Crystal  Space group  Case  Functional  Remark  Result
crystalline AuNb on top of ZrO2, interfacial oxygen 4.5 nm⁻²  -  -  ML-r2SCAN  a learned potential made the glass; this method failed a lab check  WF_eff 4.2 eV
Pnma Ni2Si(001) on Pm-3m SrTiO3(110)  -  -  ML-r2SCAN+rVV10 with HSE06 band edges  this method failed a lab check  Schottky barrier Φn 0.1 eV
KPd2F5 (potassium palladium fluoride)  Imma, #74  -  ML-r2SCAN and HSE06  -  static dielectric constant κ 6.1
intermetallic TiIr4 (201)  C2/m, #12  -  ML-r2SCAN  -  E_surf 2.7 J/m²
CaMg8Cd3S12  P1  (001) surface  ML-r2SCAN  -  VBM depth below vacuum 6.3 eV
monolayer α-In2Se3 (tetrahedral In down) on NbS2  -  -  ML-r2SCAN+rVV10 with HSE06 band edges  this method failed a lab check  Schottky barrier Φn 1.4 eV
amorphous Si0.93Ti0.07OxNy (N/(N+O) = 0.1)  -  -  ML-r2SCAN  a learned potential made the glass  energy of formation per atom -2.7 eV atom⁻¹
OsAl  Pm-3m  (110) surface  ML-r2SCAN+rVV10  -  work function φ 5.0 eV
NaAsTe  R-3, #148  -  ML-r2SCAN+rVV10  -  CBM effective mass 0.7 m_e
intermetallic Al2Pt  I41/amd, #141  V_Al×, Al-rich growth conditions  ML-r2SCAN  -  formation enthalpy 1.6 eV
SrBe2P2 (strontium beryllium phosphide)  I4/mmm, #139  P_Sr  ML-r2SCAN with HSE06 band edges  further charges may be stable  (1+/0) charge transition level above the VBM 0.5 eV
β-Al1.25In0.5Ga0.25O3/β-Ga1.75In0.25O3, strained to β-AlIn0.25Ga0.75O3 (001)  -  -  an ML model of a dielectric-dependent hybrid+SOC  this method failed a lab check  barrier height for electrons going from β-Al1.25In0.5Ga0.25O3 to β-In0.25Ga1.75O3 -0.6 eV
Ca2ScInSe6 (calcium scandium indium selenide)  P21/c, #14  -  ML-r2SCAN  -  effective mass of a hole (m*h) 1.2 m_e
amorphous Al0.45Si0.4Mg0.15O1.625  -  -  an ML model of a learned potential  -  ρ_mass 2.6 g/cc
amorphous Na0.71Sn0.29O0.935  -  -  ML-r2SCAN  a learned potential made the glass  static relative permittivity εr 10
RbAgHfTe3 (rubidium silver hafnium telluride)  P21/m, #11  (11-1) facet  ML-r2SCAN+rVV10  -  VBM depth below vacuum 3.8 eV
Cs2NdTbTe4  Pmma  at 300 K  ML-r2SCAN+rVV10  -  lattice thermal conductivity κ_pure of isotopically pure material 1.4 W m⁻¹ K⁻¹
PtGe(001) contact on Sr2Si(001)  -  -  ML-r2SCAN+rVV10 with HSE06 band edges  this method failed a lab check  Schottky barrier Φn 0.5 eV
Al23GeB8N32  P1  -  ML-r2SCAN  -  predicted E_gap 0.9 eV
Rb3CeF6 (rubidium cerium fluoride)  C2/m, #12  -  ML-r2SCAN+U  -  CBM effective mass 0.6 m_e
intermetallic WRu  P4/mmm, #123  -  ML-r2SCAN  -  formation energy per atom 0.1 eV atom⁻¹
Ir(111) contact on NiO(100)  -  -  ML-r2SCAN+rVV10 with HSE06 band edges  this method failed a lab check  Schottky barrier Φn 2.8 eV
Sr5(AsO4)3F (001)  P-1, #2  from the bulk band edges  ML-HSE06  -  VBM depth below vacuum 6.7 eV
SrMo2O5 (strontium molybdenum oxide)  P-1, #2  (010) facet  ML-r2SCAN  -  VBM depth below vacuum 3.6 eV
HfIr3 on AlGaN2(10-10)  -  -  ML-r2SCAN  -  interface energy E_int 1.8 J/m²
CaAlB3O7  Cmme  neutral Al vacancy, Al-rich  ML-r2SCAN  -  formation enthalpy 13.1 eV
ordered In0.75Ga0.25Sn (210)  P-43m, #215  -  ML-r2SCAN+rVV10  -  work function φ 4.2 eV
amorphous As61Se33Si6  -  -  ML-r2SCAN+D3  a learned potential made the glass  predicted band gap excluding tail states 1.5 eV
KH(100) on an AlP(110) substrate  -  -  ML-r2SCAN+rVV10  this method failed a lab check  W_sep 0.6 J/m²
DyYO3 (dysprosium yttrium oxide)  C2, #5  -  ML-r2SCAN  -  effective mass of a hole (m*h) 5 m_e
intermetallic AlNiZn  Cmcm, #63  interstitial Ni diffusion, path: the easiest  ML-r2SCAN on a learned potential's paths  -  Em 0.6 eV
Sr2VN3 (strontium vanadium nitride)  Cmc21, #36  vanadium on the Sr site  ML-DD-RSH-CAM  further charges may be stable  (0/1-) charge transition level above the VBM 2.6 eV